Within ML-r2SCAN meta-GGA, Tb6MgRa2O12 (space group No. 148) is found to have a hole DOS effective mass of 7 m₀.
YRbF4 (space group No. 125) was studied in ML-r2SCAN+rVV10, where its hole DOS effective mass equals 13 m₀.
Within ML-r2SCAN meta-GGA, Dy2HfO5 (space group Pnma) is found to have a hole DOS effective mass of 3.7 m₀.
SrCaMgAsP (space group Cmc21) was studied in ML-r2SCAN+rVV10, where its hole DOS effective mass equals 0.8 m₀.
K2BaNi2TeMo2O15 (space group No. 194) was studied in ML-r2SCAN+U, where its hole DOS effective mass equals 8 m₀.
Rh2Ag2AlLaO7 (space group No. 62) was studied in ML-r2SCAN meta-GGA, where its hole DOS effective mass equals 3.8 m₀.
Within ML-r2SCAN meta-GGA, ZnRbF3 (space group No. 63) is found to have a hole DOS effective mass of 9 m₀.
Within ML-r2SCAN+rVV10, C6H10F6As2Si (space group No. 13) is found to have a hole DOS effective mass of 7 m₀.
Within ML-r2SCAN+rVV10, Ac8P3Br8NF4 (space group No. 2) is found to have a hole DOS effective mass of 4 m₀.
Within ML-r2SCAN meta-GGA, PbZn2Be11S13 (space group No. 6) is found to have a hole DOS effective mass of 1.6 m₀.
Co2KBCl8 (space group No. 11) was studied in ML-r2SCAN+U+rVV10, where its hole DOS effective mass equals 9 m₀.
Within ML-r2SCAN+U, MoOF (space group No. 12) is found to have a hole DOS effective mass of 8 m₀.
InLiK2H6 (space group No. 9) was studied in ML-r2SCAN meta-GGA, where its hole DOS effective mass equals 2.4 m₀.
Within ML-r2SCAN meta-GGA, Na3Ta3O6(AsO4)2 (space group P21/c) is found to have a hole DOS effective mass of 9 m₀.
AlGaCa2O5 (space group No. 2) was studied in ML-r2SCAN meta-GGA, where its hole DOS effective mass equals 3.5 m₀.
Fr2P2S6 (space group No. 71) was studied in ML-r2SCAN+rVV10, where its hole DOS effective mass equals 3.2 m₀.